Estimates, from a fitted model

At 300 K, Cs5KC2O2 has an ML-estimated mean atomic volume of 31.3 Å^3.

In BaSi2Au2, ML-estimated average volume per atom is 21.1 Å³.